Within ML-r2SCAN+rVV10 with HSE06 band edges, the Ca<sub>2</sub>Si(100) (Pnma)/SrY<sub>2</sub>O<sub>4</sub>(001) (Pnma) heterojunction is found to have a conduction band discontinuity ΔE<sub>c</sub> (positive if higher in Ca<sub>2</sub>Si) of -0.3 eV. Within ML-r2SCAN+rVV10 with HSE06 band edges, P-4m2 InGaP2(001) [zincblende (100)] on P4/nmm ThOS(001) is found to have a conduction band discontinuity ΔE<sub>c</sub> (positive if higher in InGaP<sub>2</sub>) of 1.6 eV. P-43m Cu3VSe4(110) on I4/mmm Bi2O2Te(112) was studied in ML-r2SCAN+rVV10 with HSE06 band edges, where its conduction band discontinuity ΔE<sub>c</sub> (positive if higher in Cu<sub>3</sub>VSe<sub>4</sub>) equals 1.4 eV. the BN(0001) (P6<sub>3</sub>/mmc)/ZnAl<sub>2</sub>Se<sub>4</sub>(100) (I-4) heterojunction was studied in ML-r2SCAN+rVV10 with HSE06 band edges, where its conduction band discontinuity ΔE<sub>c</sub> (positive if higher in BN) equals 3.2 eV.